Estimated by a model fitted to DFT

We ran ML-predicted r²SCAN+rVV10 on Pm-3n Nb3Sn(110) on Im-3m Li(100) and found that its work of separation is 2.03 J m⁻².

When Fd-3m MgCu2(100) on I4/mcm Fe2B(001) is calculated with ML-predicted r²SCAN+rVV10, the work of separation is 3.18 J m⁻².

We ran ML-predicted r²SCAN+rVV10 on Pmna PdP2O6(010) on F-43m GaSb(110) and found that its work of separation is 0.54 J m⁻².

When Fd-3m Bi2Ru2O7(100) on I4/mmm Hf3Te2(001) is calculated with ML-predicted r²SCAN+rVV10, the work of separation is 0.5 J m⁻².